Estimated by a model fitted to DFT

monoclinic HfO2, substitutional potassium on the hafnium sublattice paired with an oxygen atom at an interstitial site by estimated HSE06 (remark: shallow levels aren't counted) => energy of the -1/-3 transition above the valence band top 2.12 eV
3C-SiC, Au occupying one Si site in the first coordination shell of an extra F atom between lattice sites by ML-HSE06 (remark: shallow levels aren't counted) => energy of the 0/-1 transition above the valence band top 1.13 eV
α-Al2O3, Fe_i-H_i complex by estimated HSE06 (remark: shallow levels aren't counted) => transition level above valence band (+3/+2) 2.75 eV
monoclinic ZrO2, vacancy of O next to interstitial Cu by ML-predicted HSE06 (remark: shallow levels aren't counted) => (+1/0) level measured from the valence band maximum 4.62 eV
HfZrO4 [Pc], one W atom in place of a host Zr atom and Mn occupying one Zr site on neighbouring sites, an ordered alloy by ML-estimated HSE06 (remark: shallow levels aren't counted) => -3/-4 ionization level above the VBM 5.15 eV